These calculated values have been blurred a little, so none is exact.

Approximate r2SCAN (VASP, on a learned potential's structure, cutoff ev: 450, mesh ang: 32, semicore: True) predicts the segregation energy normalized by the number of defects for a Σ13(510) grain boundary in W with P in hole 3 to be about -2.3 eV.
The approximate HSE result for the metastable (0/-) charge transition level below the CBM of the Ga vacancy next to H in an interstitial position in monoclinic gallium sesquioxide (remark: v_Ga–H_i can rearrange into a lower defect) is 3.18 eV.
Modelling O-site C next to Ga-site Zr in beta-gallium sesquioxide (C2/m, #12) with approximate PBE0, one finds that the (+/-) charge transition level above the VBM is about 3.55 eV.
For In0.25Ga0.75As on GaAs(001) with F incorporated interstitially at the interface (at a coverage of 1.56 × 10¹⁴ atoms cm⁻²), the energy of segregation to the interface from within GaAs expected from approximate r²SCAN is about -0.22 eV.
Checked the approximate r²SCAN (3+/+) charge transition level above the VBM for F on O's site next to a vacancy of O in rutile SnO2 (P42/mnm) and got 1.07 eV.
Approximate r²SCAN puts the energy of segregation to the interface from within InP for In0.5Ga0.5As on InP(001) with Cu incorporated interstitially at the interface (at a coverage of 0.72 × 10¹⁴ atoms cm⁻²) at about -0.10 eV.
The short answer is that the approximate r2SCAN+rVV10 with HSE06 band edges p-type barrier height for the FePt(100)/KHgF3(110) interface (remark: this method failed a lab check: a barrier's change between two metals on one substrate) is 2.11 eV.
In approximate HSE, the pair binding energy (positive = bound) for EF at midgap associated with Ca on Zr's site next to a vacancy of O in monoclinic ZrO2 (P21/c) is 1.32 eV.
[approximate r²SCAN] The 3D migration barrier for Sb_i diffusion in zinc-blende ZnTe (F-43m, #216, q=-1) (remark: The final single points moved r2SCAN's barrier by +0.14 eV, so it depends on the k-points, or on which electronic state a run finds) is 0.9 eV.
